# Learned estimates of DFT results for materials that may not exist

When amorphous Si84Al16 oxynitride with 39% N is calculated with ML-r2SCAN with HSE06's shift (remark: a learned potential made the glass; this method failed a lab check), the estimated Tauc band gap is 5.4 eV.
When a-LaHfOxNy (La:Hf = 63:37, O:N = 9:91) is calculated with ML-r2SCAN with HSE06's shift (remark: a learned potential made the glass; this method failed a lab check), the estimated Tauc band gap is 2.7 eV.
When a-Si₀.₆₈B₀.₂Al₀.₀₆Li₀.₀₆O₁.₇₈ is calculated with ML-r2SCAN with HSE06's shift (remark: a learned potential made the glass; this method failed a lab check), the estimated Tauc band gap is 7.7 eV.
When a-Bi₀.₇₅Ta₀.₂Nb₀.₀₅O₁.₇₅ is calculated with ML-r2SCAN with HSE06's shift (remark: a learned potential made the glass; this method failed a lab check), the estimated Tauc band gap is 3.5 eV.
When a-Si₀.₆Al₀.₃₁Mg₀.₀₉O₁.₇₅₅ is calculated with ML-r2SCAN with HSE06's shift (remark: a learned potential made the glass; this method failed a lab check), the estimated Tauc band gap is 6.4 eV.
When a-Zn₀.₅₂W₀.₄₈O₁.₉₆ is calculated with ML-r2SCAN with HSE06's shift (remark: a learned potential made the glass; this method failed a lab check), the estimated Tauc band gap is 4.2 eV.
When amorphous Hf20.5Pb9.8Al7.6O62.1 is calculated with ML-r2SCAN with HSE06's shift (remark: a learned potential made the glass; this method failed a lab check), the estimated Tauc band gap is 3.8 eV.
When amorphous Ag15Ge7Te63S15 is calculated with ML-r2SCAN with HSE06's shift (remark: a learned potential made the glass; this method failed a lab check), the estimated Tauc band gap is 0.4 eV.